ML-r2SCAN meta-GGA predicts that rhombohedral Hf2MoO4(AsO4)2 (R32, rhombohedral) has an effective mass of electrons of 4 m_e.
ML-HSE06 with spin–orbit coupling gives the interface of MgS with Mg0.5Zn0.5Se, pseudomorphic on In0.5625Ga0.4375P(001) (remark: this method failed a lab check) a valence band lineup (MgS measured from Zn0.5Mg0.5Se) of -1.3 eV.
ML-r²SCAN with HSE06 band edges gives Li on Mg's site in Ag2MgSiS4 (Pmn21) (in the growth that favours it most) (remark: further charges may be stable) a defect formation energy at mid-gap of -0.4 eV.
ML-r²SCAN+rVV10 gives bilayer V2CS2 (remark: this method failed a lab check) a work of separation W_sep of 0.40 J m⁻².
ML-r²SCAN+rVV10 gives AgMg(110) deposited on PbF2(110) (fluorite type) (remark: this method failed a lab check) a W_sep of 0.9 J m⁻².
ML-r²SCAN and r²SCAN+rVV10 gives CsCdAuS2 (Cmme) a high-frequency dielectric constant of 4.9.
an ML model of a dielectric-dependent hybrid with spin–orbit coupling predicts that CaSnO3/NaNb0.75Sb0.25O3 on SrHf0.5Ti0.5O3(001) (remark: this method failed a lab check) has a valence band lineup (CaSnO3 measured from NaNb0.75Sb0.25O3) of -0.7 eV.
ML-r²SCAN+rVV10 gives Ba(110) deposited on MgF2(101) (rutile type) (remark: this method failed a lab check) a W_sep of 0.6 J m⁻².
ML-r²SCAN+U+rVV10 predicts that NbMoO5 (P4/n) (at 300 K) has a κL (isotopically pure) of 6 W m⁻¹ K⁻¹.
ML-r2SCAN meta-GGA gives the interface between V3Ir and a-HfO2 (remark: a learned potential made the glass; this method failed a lab check) an eWF of 3.9 eV.
ML-r²SCAN with HSE06's shift gives glassy boron titanium magnesium oxynitride (B0.45Ti0.28Mg0.27O0.986N0.346) (remark: a learned potential made the glass; this method failed a lab check) an estimated E_Tauc of 3.7 eV.
ML-r²SCAN with HSE06 band edges gives a manganese-on-magnesium substitution in monoclinic MgZn2Te3 (Cc, monoclinic) (at the allowed chemical potentials that minimize its formation energy) (remark: further charges may be stable) a defect formation energy at mid-gap of -0.1 eV.